Estimates for ideal, clean interfaces

According to ML-r²SCAN+rVV10, a Ru(10-11) (P63/mmc)/BaBr2(001) (Pnma) stack (remark: this method failed a lab check: work of separation) has a work of separation of 0.91 J/m^2.
At the ML-r²SCAN+rVV10 level, a LiPb(11-20) (R-3m)/K3AuO(100) (Pm-3m) stack (remark: this method failed a lab check: work of separation) shows a work of separation of 0.54 J/m^2.
According to ML-r²SCAN+rVV10, a MgSiN2(010) (Pna21)/HfO2(010) (Pbca) stack has a work of separation of 4.08 J/m^2.
At the ML-r²SCAN+rVV10 level, a Mo(100) (Im-3m)/VP(10-10) (P63/mmc) stack shows a work of separation of 3.92 J/m^2.
According to ML-r²SCAN+rVV10, R-3m Bi(0001) on P6/mmm TaB2(0001) has a work of separation of 1.45 J/m^2.
According to ML-r²SCAN+rVV10, P-3m1 La2O3(0001) on Fm-3m CaO(100) has a work of separation of 0.98 J/m^2.
At the ML-r²SCAN+rVV10 level, Immm RbO(001) on F-43m AlSb(100) shows a work of separation of 0.43 J/m^2.
At the ML-r²SCAN+rVV10 level, P21/c TaON(100) on P2/c InTaO4(010) shows a work of separation of 1.68 J/m^2.
At the ML-r²SCAN+rVV10 level, a Cs2S(100) (Pnma)/MgTi2O5(110) (Cmcm) stack shows a work of separation of 0.46 J/m^2.
At the ML-r²SCAN+rVV10 level, a MoS2(0001) (P63/mmc)/BaTiO3(11-20) (R3m) stack shows a work of separation of 0.39 J/m^2.
According to ML-r²SCAN+rVV10, a film of Sb(0001) on Pt-terminated PtCoO2(0001) (remark: this method has passed no lab check, and failed one on pairs that react) has a work of separation of 2.87 J/m^2.
According to ML-r²SCAN+rVV10, I4/mcm Ta2Ni(110) on Fm-3m Ir(111) has a work of separation of 6.25 J/m^2.
According to ML-r²SCAN+rVV10, a TiRu(110) (Pm-3m)/FeSi(110) (P213) stack (remark: this method failed a lab check: work of separation) has a work of separation of 4.92 J/m^2.
According to ML-r²SCAN+rVV10, I4/mcm W5Si3(100) on Fm-3m NbN(100) has a work of separation of 2.21 J/m^2.
At the ML-r²SCAN+rVV10 level, a NdSe(100) (Fm-3m)/BaO(100) (Fm-3m) stack (remark: this method failed a lab check: work of separation) shows a work of separation of 0.79 J/m^2.
At the ML-r²SCAN+rVV10 level, Cmcm Nb2B3(010) on P42/mnm MgH2(100) (remark: this method failed a lab check: work of separation) shows a work of separation of 1.92 J/m^2.